Output of a DFT surrogate (not first-principles results)

Al1 Sb1 Se3 (space group Pnma) by ML-r2SCAN+rVV10 -> bulk modulus K 26.0 GPa
Er2 Mo1 O6 (space group C2/c) by ML-r2SCAN+U, with HSE06's ε∞ -> ε(0) 17.0
Li1 Zn3 (space group P63/mmc) by ML-DFT-r2SCAN (remark: without LO-TO splitting) -> highest Γ-point phonon frequency 320 cm⁻¹
monolayer h-BN on PtTe2 by ML-r2SCAN+rVV10 -> unrelaxed work of adhesion 0.25 J m⁻²
Al1 Co1 Ru1 Si1 (space group Pmma) by ML-DFT-r2SCAN -> estimated bandgap 0.00 eV
GaAlF6 (space group R-3), Ti on Al's site by ML-DFT-HSE06 (remark: further charges may be stable) -> transition level ε(+1/0) measured from the VBM 5.42 eV
Ra2Ca3Ag10S10 (space group I-42m) by ML-DFT-HSE06 -> estimated bandgap 1.75 eV
ML Sb2Te3 supported on TaN(110) by ML-r2SCAN+rVV10 -> unrelaxed work of adhesion 2.97 J m⁻²
Ga1 Mg2 N3 Sn1 (space group P-1) by ML-DFT-r2SCAN -> formation energy -0.54 eV atom⁻¹
ScGa7Sb8 (space group Cm), O on Sb's site by ML-r2SCAN with HSE06 band edges (remark: further charges may be stable) -> transition level ε(+1/0) measured from the VBM 0.34 eV
Br1 Gd1 Hg1 S2 (space group C2/m) by ML-r2SCAN+rVV10 -> hole effective mass 1.40 m0
Ga2AsSb(110)–NbZn3 interface by ML-r2SCAN with HSE06 band edges (remark: this method failed a lab check) -> n-type Schottky barrier height 0.12 eV
InxGa1−xAs (x = 0.375)/In0.5Al0.375Ga0.125As heterojunction grown on GaAs(001) by ML-HSE06 + SOC (remark: this method failed a lab check) -> barrier height for holes going from In0.375Ga0.625As to In0.5Al0.375Ga0.125As 0.18 eV
Ga1 La1 S4 Sr1 (space group P21/m) by ML-DFT-HSE06 -> estimated bandgap 2.42 eV
Hf1 Rh1 Sn1 (space group Pnma), (001) slab by ML-DFT-r2SCAN -> surface formation energy 1.62 J m⁻²
VMgPt3 (space group C2/c) by ML-DFT-r2SCAN -> Drude plasma frequency 2.74 eV
Ba9 N20 Re1 Sn9 Ti15 (space group Fm-3m) by ML-DFT-HSE06 -> estimated bandgap 0.00 eV
amorphous Al16W84 by ML-DFT-r2SCAN (remark: a learned potential made the glass) -> zero-frequency dielectric constant 18.2
ML MoS2 channel with an In2Si2O7 dielectric by ML-r2SCAN with hybrid band edges (remark: a learned potential made the glass; this method failed a lab check) -> barrier height for electrons going from MoS2 to In2Si2O7 0.30 eV
Ba2 Bi1 Ho1 O6 (space group R-3), (01-12) slab by ML-DFT-r2SCAN (remark: 4f levels left out) -> IP 4.42 eV
ML MoTe2 channel with a TaYO4 dielectric by ML-r2SCAN with hybrid band edges (remark: a learned potential made the glass; this method failed a lab check) -> barrier height for electrons going from MoTe2 to TaYO4 1.62 eV
amorphous Y73Al27 oxynitride with 49% N by ML-DFT-r2SCAN (remark: a learned potential made the glass) -> zero-frequency dielectric constant 18.8
Bi1 In1 Na1 S4 Tl1 (space group C2) by ML-DFT-r2SCAN -> formation energy -0.75 eV atom⁻¹
54.3ZrO2-39.4SrO-6.4La2O3 glass (mol%) by ML-DFT-r2SCAN (remark: a learned potential made the glass) -> zero-frequency dielectric constant 18.8
Cu2 La1 O2 S2 Y1 (space group P4mm) by ML-DFT-r2SCAN -> bulk modulus K 93 GPa
Bi2 Ge3 O12 Zn3 (space group Ia-3d) by ML-DFT-r2SCAN -> κ_L (avg., isotopically pure, 300 K, r2SCAN-BTE) 1.20 W m⁻¹ K⁻¹
O13 P7 (space group P-1), V_P (q = 0) center, P-rich by ML-r2SCAN+U -> defect formation enthalpy ΔH_f 2.35 eV
Cd2SeTe(110)–ZrNi3 interface by ML-r2SCAN with HSE06 band edges (remark: this method failed a lab check) -> n-type Schottky barrier height -0.29 eV
Ga1 Ni2 Zr1 (space group Fm-3m) by ML-DFT-r2SCAN -> room-temperature resistivity 91 micro-ohm cm
InAs1−xPx (x = 0.625)/Al0.125Ga0.875As0.5625Sb0.4375 heterojunction grown on GaSb(001) by ML-HSE06 + SOC (remark: this method failed a lab check) -> barrier height for holes going from InAs0.375P0.625 to Al0.125Ga0.875As0.5625Sb0.4375 -0.53 eV
3C-SiC(001)–HfIr3 interface by ML-DFT-r2SCAN -> interfacial energy γ 1.77 J m⁻²
Ca1 Ge3 Se6 (space group R3), (10-11) slab, from the bulk band edges by ML-DFT-HSE06 -> IP 5.72 eV